Machine-learning estimates, not calculations

ML-estimated r2SCAN+rVV10 run on NbSe2(0001) [P6_3/mmc]/C(100) [Fd-3m] interface (remark: this method failed a lab check: work of separation) finished: separation work = 1.27 J/m²
ML-estimated r2SCAN+rVV10 run on VFeSb(100) [F-43m]/LiAlSi(100) [F-43m] interface finished: separation work = 3.1 J/m²
ML-estimated r2SCAN+rVV10 run on Ni3B(010) [Pnma]/Na(111) [Im-3m] interface finished: separation work = 1.76 J/m²
ML-estimated r2SCAN+rVV10 run on TiRe(100) [Pm-3m]/Cu2ZnSnS4(100) [I-4] interface (remark: this method failed a lab check: work of separation) finished: separation work = 3.06 J/m²
ML-estimated r2SCAN+rVV10 run on Bi2Te3(0001) [R-3m]/Sr3As4(010) [Fdd2] interface finished: separation work = 0.43 J/m²
ML-estimated r2SCAN+rVV10 run on YIr2(100) [Fd-3m]/La2O3(01-11) [P-3m1] interface (remark: this method failed a lab check: work of separation) finished: separation work = 1.33 J/m²
ML-estimated r2SCAN+rVV10 run on Rh(001)/Ca-terminated CaTiO3(010) (orthorhombic perovskite structure) (remark: this method failed a lab check: a work of adhesion's change between two substrates) finished: ideal work of separation (W_sep) = 1.31 J/m²
ML-estimated r2SCAN+rVV10 run on Mo5Ge3(100) [I4/mcm]/HfH2(112) [I4/mmm] interface finished: separation work = 2.31 J/m²
ML-estimated r2SCAN+rVV10 run on Co2Si(100) [Pnma]/HfO2(100) [P4_2/nmc] interface (remark: this method failed a lab check: work of separation) finished: separation work = 2.14 J/m²
ML-estimated r2SCAN+rVV10 run on LaPd3(110) [Pm-3m]/LaOF(100) [P4/nmm] interface (remark: this method failed a lab check: work of separation) finished: separation work = 1.7 J/m²
ML-estimated r2SCAN+rVV10 run on P4/mmm PdHg(101) on Pm-3m YAg(100) finished: separation work = 2.97 J/m²
ML-estimated r2SCAN+rVV10 run on SrCN2(01-12) [R-3m]/Si3N4(10-10) [P31c] interface finished: separation work = 1.9 J/m²
ML-estimated r2SCAN+rVV10 run on MgAl2O4(100) [Fd-3m]/AlP(110) [F-43m] interface finished: separation work = 2.43 J/m²
ML-estimated r2SCAN+rVV10 run on P63/mmc Zr(0001) on Pm-3m LaSn3(111) finished: separation work = 2.58 J/m²
ML-estimated r2SCAN+rVV10 run on NiB(111) [Cmcm]/Pt(100) [Fm-3m] interface finished: separation work = 4.3 J/m²
ML-estimated r2SCAN+rVV10 run on AlN(0001)A [P6_3mc]/GaS(0001) [P6_3/mmc] interface finished: separation work = 0.62 J/m²
ML-estimated r2SCAN+rVV10 run on HfH2(112) [I4/mmm]/Ba2HfS4(001) [I4/mmm] interface (remark: this method failed a lab check: work of separation) finished: separation work = 1.38 J/m²
ML-estimated r2SCAN+rVV10 run on P4/mmm NbIr(100) on Cmcm ZrTe5(021) finished: separation work = 2.61 J/m²
ML-estimated r2SCAN+rVV10 run on Fm-3m VH2(110) on P4/mbm Ta3B2(100) finished: separation work = 3.9 J/m²
ML-estimated r2SCAN+rVV10 run on ScGe(001) [Cmcm]/VB2(10-11) [P6/mmm] interface finished: separation work = 2.44 J/m²
ML-estimated r2SCAN+rVV10 run on CsO(011) [Immm]/La2O2Se(0001) [P-3m1] interface finished: separation work = 0.2 J/m²
ML-estimated r2SCAN+rVV10 run on CoAl(110)/LaInO3(100) (orthorhombic perovskite structure) (remark: this method failed a lab check: a work of adhesion's change between two substrates) finished: ideal work of separation (W_sep) = 2.08 J/m²
ML-estimated r2SCAN+rVV10 run on TaN(100) [Fm-3m]/Ti2N(110) [P4_2/mnm] interface finished: separation work = 3.93 J/m²
ML-estimated r2SCAN+rVV10 run on Pm-3m RuAl(110) on Fm-3m ScSb(100) finished: separation work = 2.48 J/m²
ML-estimated r2SCAN+rVV10 run on Al(110) [Fm-3m]/TiSi2(111) [Fddd] interface finished: separation work = 2.03 J/m²
ML-estimated r2SCAN+rVV10 run on KBiS2(11-20) [R-3m]/AgYTe2(100) [P-42_1m] interface finished: separation work = 0.28 J/m²
ML-estimated r2SCAN+rVV10 run on Pm-3m HoTl(100) on Pm-3m Rb3AuO(100) (remark: this method failed a lab check: work of separation) finished: separation work = 1.53 J/m²
ML-estimated r2SCAN+rVV10 run on NdMg2(100) [Fd-3m]/K2MgH4(001) [I4/mmm] interface (remark: this method failed a lab check: work of separation) finished: separation work = 0.53 J/m²
ML-estimated r2SCAN+rVV10 run on CuAu(101)/HfSiO4(101) (zircon structure) (remark: this method failed a lab check: a work of adhesion's change between two substrates) finished: ideal work of separation (W_sep) = 0.99 J/m²
ML-estimated r2SCAN+rVV10 run on Mg(0001) on HfN(001) (rock salt structure) (remark: this method has passed no lab check, and failed one on pairs that react) finished: ideal work of separation (W_sep) = 1.41 J/m²
ML-estimated r2SCAN+rVV10 run on MoSi2(101) [I4/mmm]/HfB2(10-11) [P6/mmm] interface finished: separation work = 4.66 J/m²
ML-estimated r2SCAN+rVV10 run on FeCo(110) [Pm-3m]/NbRu(111) [P4/mmm] interface finished: separation work = 4.41 J/m²